Estimates, from a fitted model

# ML-estimated electrical resistivity [μΩ cm]; ML-estimated bulk modulus [GPa]; ML-estimated Debye temperature [kelvins]; ML-estimated highest phonon frequency [THz]; ML-estimated thermal conductivity [W/(m K)]
ZrTa₁.₅S₀.₅ (P4/nmm, no. 129): 86 170 280 11 11.4
Zr₀.₉₇Li₀.₀₃H₁.₉₆: 39.5 110 390 42 25.5
Y₂Cu₃Ge: 48.0 90 320 6.8 17.2
YIrB₂: 130 210 440 22 9.5
BaRu₂P₂: 49.8 90 320 12 18.8
WB₂Co₂C: 62 300 510 29 19.9
Sc₄GaC₃: 56 120 580 20 19.6
CuFe₂Se₄: 426 67 230 8.1 2.85
CoGe2: 24.1 140 400 8.2 33.5
KAs₂Ru₂: 80 44 230 9.4 12.3
La₀.₆₅Lu₀.₃₅As: 204 80 270 5.8 2.06
Zr₀.₈₅Mn₀.₁₅N₀.₉₃₅ (Fm3̄m, no. 225): 95 220 560 18 14.7
CeAlIr: 118 110 210 9.5 3.36
Ru₀.₈₅Ni₀.₁₅: 12.1 290 510 8.1 68
CeAuSn₃: 53 72 180 5.3 15.1
Na₂ErCl (P6₃/mmc, no. 194): 40.9 21 200 6.4 16.0
TbFe2Ge1.95Pd0.05 (I4/mmm): 245 100 340 8.7 6.3
BaTl9Co2: 74 44 120 4.9 10.5
Os₂As: 120 270 330 8.3 10.7
LuP₂Os₃: 139 240 300 13 9.4
Fe₁.₇₅Cu₀.₂₅Co: 11.5 160 430 9.1 72
ScMnO: 147 130 530 14 7.2
ScV₆Sn₅.₄₉Ge₀.₅₁: 164 120 410 10 2.99
ScNb₆Sn₆: 126 130 360 8.9 4.57
Mn3Cd: 106 80 310 7.4 10.6
LuAg₂Sn: 24.7 90 210 4.4 30.9
YCl: 73 38 250 6.7 2.87
YFe: 109 72 290 6.5 10.7
Tm(ZnGe)₂: 52 78 300 7.1 16.4
TaCuSi: 73 190 410 13 14.0
Bi2TeRu: 218 64 150 5.5 2.72
Cu4W: 37.0 180 320 7.9 22.4